# Predictions of a model fitted to DFT for materials that may not exist

At the ML-DFT-r2SCAN level, CaBiO₅P (P1̄) (at T = 300 K) shows a median speed (heat carriers) of 2.4 km/s.

According to ML-DFT-r2SCAN, Cu₂Cd₂V₂SeO₁₁ (Pnn2) (at T = 300 K) has a median speed (heat carriers) of 2.1 km/s.

According to ML-r2SCAN+rVV10, ordered CaTe₀.₇₅Se₀.₂₅ (P4̄m2) (at T = 300 K) has a median speed (heat carriers) of 1.7 km/s.

According to ML-DFT-r2SCAN, VScTeO₆ (P3̄1c) (at T = 300 K) has a median speed (heat carriers) of 3.3 km/s.

According to ML-r2SCAN+rVV10, Pr₂Sn₂PPbS₁₄ (P1̄) (at T = 300 K) has a median speed (heat carriers) of 1.7 km/s.

According to ML-r2SCAN+rVV10, ordered AlSb₀.₇₅As₀.₂₅ (I4̄2m) (at T = 300 K) has a median speed (heat carriers) of 2.4 km/s.

At the ML-DFT-r2SCAN level, Sb2O5 (Cm) (at 300 K) shows a median speed (heat carriers) of 3.1 km/s.

At the ML-DFT-r2SCAN level, Na₂CdAl₆O₁₁ (sodium cadmium aluminum oxide) (C2/c) (at T = 300 K) shows a median speed (heat carriers) of 3.2 km/s.

At the ML-r2SCAN+U level, Na₉Li₆Mn₅O₁₅ (sodium lithium manganese oxide) (P1̄) (at T = 300 K) shows a median speed (heat carriers) of 3.7 km/s.

According to ML-DFT-r2SCAN, RaBa₇O₄F₈ (Pnna) (at T = 300 K) has a median speed (heat carriers) of 1.8 km/s.

At the ML-r2SCAN+rVV10 level, BaSrMgBi₂ intermetallic (Cmc2₁) (at T = 300 K) shows a median speed (heat carriers) of 1.4 km/s.

According to ML-DFT-r2SCAN, Zn₇TiLu₇P₇S₂₉ (I4̄) (at T = 300 K) has a median speed (heat carriers) of 2.2 km/s.